Machine-learning estimates, not calculations

Substitutional Nb on the Zr sublattice paired with W replacing a Zr atom in monoclinic ZrO2 was studied in ML-HSE06, where its binding energy at E_F = the host's own trapped hole's level equals -0.14 eV. The Al_Ge-Co_i complex in quartz-type GeO2 was studied in estimated HSE06, where its fixed-charge binding energy (q = +1) equals 2.11 eV. Within ML-HSE06, the nearest-neighbour configuration of substitutional Na on the Hf site and one Sn atom in place of a host Hf atom in monoclinic HfO2 is found to have a neutral-state association energy of 0.31 eV. Within ML-estimated HSE06, substitutional Mg on the Al site directly beside Cl at an interstitial site in α-Al2O3 is found to have a binding energy (positive if they attract) (between neutral defects) of 3.46 eV. Within ML-predicted HSE06, Sr occupying one Si site paired with Zr on the Si sublattice at nearest-neighbour distance in orthorhombic Si2N2O is found to have a charge-neutral pair binding energy of 0.9 eV. Within estimated HSE06, Mn_int in charge state +2 in hafnon, HfSiO4 is found to have an energy barrier for diffusion (excluding formation) of 0.46 eV. Within estimated HSE06, a nearest-neighbor pair of a Ni atom at an interstitial site and substitutional W on the Ti sublattice in rutile TiO2 (remark: shallow levels aren't counted) is found to have a +3/+2 thermodynamic level below the CBM of 0.88 eV. F replacing a P atom paired with a H atom at an interstitial site in zinc-blende InP was studied in ML-HSE06, where its binding energy (positive if they attract) (Fermi level at the valence band's top) equals 0.13 eV. A single Si atom replacing O and Zn on the Be sublattice on neighbouring sites in wurtzite BeO was studied in estimated HSE06, where its neutral complex dissociation energy equals 1.13 eV. Gallium in place of one arsenic atom next to an extra, interstitial fluorine atom in cubic GaAs was studied in surrogate HSE06 (remark: shallow levels aren't counted), where its transition level above valence band (+1/0) equals 0.29 eV. Within ML-r2SCAN, the As_O-V_O pair with charge -1 in LiTaO3 (R3c) (rhombohedral) is found to have a migration enthalpy of 3.58 eV. Within ML-estimated HSE06, Cu on Zn's site next to a vacancy of Zn in zinc-blende ZnS is found to have a binding energy (positive if they attract) (Cu_Zn(0) + v_Zn(+1) → Cu_Zn–v_Zn(+1)) of 0.58 eV. Ba substituting for Ga adjacent to a single Li atom replacing Ga in α-GaN was studied in ML-predicted HSE06, where its fixed-charge binding energy for Ba_Ga(-1) + Li_Ga(-2) → Ba_Ga–Li_Ga(-3) equals -0.51 eV. Within estimated HSE06, S at a site normally held by C and As substituting for C on neighbouring sites in 4H-SiC is found to have a charge-neutral pair binding energy of -0.01 eV. Within ML-estimated HSE06, Lu on Si's site next to Zn on Si's site in alpha-quartz SiO2 is found to have an energy lowering upon pairing, Lu_Si(-1) + Zn_Si(-1) → Lu_Si–Zn_Si(-2) of 0.09 eV. Within estimated HSE06, an extra Li atom between lattice sites paired with an interstitial Ni atom at nearest-neighbour distance in zinc-blende ZnTe (remark: shallow levels aren't counted) is found to have a +2/+1 charge-state transition energy above the VBM of 0.18 eV.